Approximate values: calculated results with some random noise added.

System: zinc replacing tin adjacent to fluorine replacing oxygen in rutile tin dioxide; functional: approximate r2SCAN; minimum energy found with respect to the nearest pair for charge -1 and defect–defect distance 3.81 Å: 0.73 eV.
The approximate dielectric-dependent hybrid+SOC valence-band edge of SrSn0.75Ti0.25O3 above that of PbTiO3 for SrSnxTi1−xO3 (x = 0.75)/PbTiO3 grown on PbTiO3(001) is -1.44 eV.
Approximate r2SCAN puts the energy difference (As site in the 3rd atomic plane of GaAs minus main interface site) for the Se-on-As substitutional defect at the interface of Al0.5Ga0.5As on (001)-oriented GaAs (1.56×10¹⁴ cm⁻²) at 0.08 eV.
If you need the conduction-band edge of Al0.125Ga0.875N above that of In0.125Al0.875N for InxAl1−xN (x = 0.125)/AlxGa1−xN (x = 0.125) grown on GaN(0001), approximate HSE06+SOC gives -0.3 eV.
The Eb (neutral pair from neutral constituents, energy cost of separating the pair) for silicon replacing boron adjacent to arsenic on the boron site in zinc-blende boron arsenide, according to approximate HSE06, is about 0.1 eV.
Applied to silicon contacted by amorphous Pt0.50Si0.50 (sample 2) with As in place of Si at site 4 of plane 2 (4 neighboring Si atoms), approximate r²SCAN (Ansatz, on VASP's structure) gives the segregation energy relative to the bulk as about -1.0 eV.
Approximate HSE06 puts the Eb ((V_O-V_O)^4- from V_O^2- + V_O^2-, energy cost of separating the pair) for a vacancy of O next to a vacancy of O in α-Al2O3 (R-3c) (remark: v_O–v_O(-4) may not be converged; the host may rearrange around v_O–v_O(-4)) at about 0.83 eV.
The approximate HSE06 metastable donor level (0/+) above Ev for chlorine replacing oxygen adjacent to chlorine replacing oxygen in alpha-aluminum oxide is 6.5 eV.
Method: approximate HSE06; property: metastable triple donor level (2+/3+) above Ev; structure: C on O's site next to N on O's site in alpha-quartz SiO2 (P3221) (remark: C_O–N_O(+3) may not be converged; the host may rearrange around C_O–N_O(+3)); value: 1.43 eV.
Evaluating the segregation energy relative to the bulk for C for Si in the film (site 1, with 1 Ni and 3 Si as neighbours) at a contact of amorphous Ni0.50Si0.50 on Si, sample 3 with approximate r²SCAN (VASP, relaxed) gives -0.3 eV.
Approximate r2SCAN | Al on Zn's site next to Cl on O's site in wurtzite ZnO (P63mc) | minimum energy found with respect to the nearest pair for charge +2 and defect–defect distance 3.79 Å | -0.35 eV
Method: approximate HSE06; property: acceptor level (−/0) above Ev; structure: silicon replacing hafnium adjacent to lanthanum replacing hafnium in baddeleyite-type hafnia; value: about 1.62 eV.
The energy at the As site in bulk Al0.25Ga0.75As relative to the main interface site that approximate r2SCAN assigns to O in place of As at the interface of Al0.25Ga0.75As on GaAs(001) (1.56×10¹⁴ per cm²) is 0.03 eV.
If you need the maximum E_saddle among steps that move the dopant for vanadium migration by the vacancy mechanism in Mo (Im-3m, bcc, on Mo's site, paired with a vacancy of Mo), approximate r2SCAN gives 1.2 eV.
In this work, the E_seg,min for Mo solute in Co at 400 K at the approximate r2SCAN level is about -0.74 eV.
The approximate HSE06 result for the E_seg (relative to bulk Si0.75Ge0.25) of gallium occupying Ge or Si lattice sites at the interface of Si0.75Ge0.25 on (001)-oriented silicon (1.69×10¹⁴ cm⁻²) (remark: the alloy is an ordered stand-in) is -0.01 eV.
